These calculated values have been blurred a little, so none is exact

| Formula | System | Method | Remark | Result |
|---|---|---|---|---|
| 4H-SiC | first-neighbour pair formed by one Cl atom in place of a host C atom and As substituting for Si | approximate HSE06 | As_Si–Cl_C(+4) may not be converged | +4/+3 ionization level above the VBM 0.99 eV |
| wurtzite GaN | V_N vacancy paired with interstitial H | approximate HSE06 | the atom fills the vacancy | binding energy (Fermi level at the valence band's top) 0.22 eV |